Rb3CdI5 is known to have a room-temperature ML-estimated elastic stiffness constant C11 of 18.9 GPa.
The ML-estimated C11 of Ca6Al2In3Sb3As6 has a value of 55 GPa.